Estimates, from a fitted model

# ML-estimated nanoindentation hardness [GPa]; ML-estimated total thermal conductivity [W/mK]; ML-estimated rigidity modulus [gigapascals]
Nd4Ti4Sn7 | 3.46 3.68 41
SnRuPr | 4.48 7.8 41
Hf₀.₉₃Zr₀.₀₇B₂ (P6/mmm) | 20.4 109 250
Mg₃S₂Cl₂ (I2₁3) | 1.73 2.74 27
Fe₂Sm₂C₃ | 9.1 4.36 61
FeCsAs | 2.35 2.93 14
GaIr2Si2 | 11.3 24.1 78
C₉Cl₃.₉H₉.₁ | 0.97 2.60 3.7